BO$_3$Sb (R$\bar{3}$c), at a temperature of 300 K by ML-r²SCAN+U => median lifetime of the phonons responsible for heat conduction 2.77 ps